Values estimated by a neural network (not simulated directly)

compound, symmetry, case, theory, remark, result
Sn3As4O9, R3, (10-10) surface, ML-r2SCAN, -, surface formation energy 0.19 J/m^2
monoclinic Fe4CuPdPt4Au2, Pm, -, ML-r2SCAN, -, plasma frequency 5.14 eV
AgGaSe2, I-42d, -, ML-r2SCAN, -, static dielectric constant 10.7
RhZr on a ZrO2 substrate, -, -, ML-r2SCAN, a learned potential made the glass; this method failed a lab check, "Φ_m,eff 3.79 eV"